Surrogate-model predictions

- P63/mmc BaNiO3(10-10) on P21212 As2SO6(001): ML-r2SCAN+rVV10 work of separation 0.56 J/m²
- Fm-3m Co(111) on P63/mmc WB2(0001): ML-r2SCAN+rVV10 work of separation 5.38 J/m²